Task: estimate the ML-r2SCAN+rVV10 result for the (11̄0) facet of Te₂H₅KN₃O₃SbS₂ [P1̄, #2] (from the bulk band edges).
Answer: electron affinity 3.11 eV

Q: What does ML-HSE06 give for the (100) surface of AlBi2O6 [P42/mnm] (from the bulk band edges)?
A: The electron affinity is 6.66 eV.

Task: estimate the ML-HSE06 result for the (010) facet of ZnCu₂TeS₄ [Pmn2₁, #31] (from the bulk band edges).
Answer: electron affinity 4.20 eV

Q: What does ML-HSE06 give for the (0001) surface of BS [P-62c] (from the bulk band edges)?
A: The electron affinity is 2.95 eV.

Q: What does ML-HSE06 give for the (110) facet of Ga₂Ca₃P₄ [C2/c, #15] (from the bulk band edges)?
A: The electron affinity is 2.12 eV.

Task: estimate the ML-HSE06 result for the (031) facet of V₄FeCoO₁₂ [P1, #1] (from the bulk band edges).
Answer: electron affinity 5.37 eV

Task: estimate the ML-r2SCAN+rVV10 result for the (321) facet of MoBi₂CaO₇ [I4/m, #87] (from the bulk band edges).
Answer: electron affinity 3.85 eV

Q: What does ML-r2SCAN give for the (011̄2) facet of GaLiRbKF₆ [R3̄m, #166] (from the bulk band edges)?
A: The electron affinity is 0.32 eV.

Q: What does ML-HSE06 give for the (110) facet of NbY₃O₇ [P1̄, #2] (from the bulk band edges)?
A: The electron affinity is 2.80 eV.

Q: What does ML-r2SCAN+rVV10 give for the (001) facet of In₃ScMg₃Ra₆As₁₀ [I4̄2m, #121] (from the bulk band edges)?
A: The electron affinity is 1.84 eV.

Q: What does ML-r2SCAN+rVV10 give for the (201) facet of Zn₄BaS₅ [P2₁3, #198] (from the bulk band edges)?
A: The electron affinity is 3.11 eV.

Q: What does ML-HSE06 give for the (100) facet of LaCaON [Pbcm, #57] (from the bulk band edges)?
A: The electron affinity is 0.88 eV.

Task: estimate the ML-r2SCAN+U result for the (001) surface of SrAg2PdF6 [P21/c] (from the bulk band edges).
Answer: electron affinity 4.46 eV

Q: What does ML-HSE06 give for the (103) facet of CdCu₂Sr₂O₂S₂ [I4/mmm, #139] (from the bulk band edges)?
A: The electron affinity is 2.15 eV.

Q: What does ML-r2SCAN give for the (110) facet of Sb₂Mo₃WSe₂S₆ [C2/c, #15] (from the bulk band edges)?
A: The electron affinity is 4.16 eV.

Q: What does ML-HSE06 give for the (010) facet of Cu₄LaSr₃O₈ [Pmc2₁, #26] (from the bulk band edges)?
A: The electron affinity is 3.18 eV.